ML estimates for real and hypothetical materials (not first-principles results)

| Compound | Symmetry | Functional | States at Fermi level with spin-orbit coupling [per eV per atom] |
|---|---|---|---|
| Ba₃Pd₂Pt₇ | Cmm2 | ML-r2SCAN | 0.55 |
| Mn₂Nb₂Al₆CuGe | Pm | ML-r2SCAN | 0.32 |
| SrBi₃O₇ | Pnma | ML-r2SCAN | 0.23 |
| Ca₂In₂Ag₂Ge₂RuPt | P4/nmm | ML-r2SCAN | 0.42 |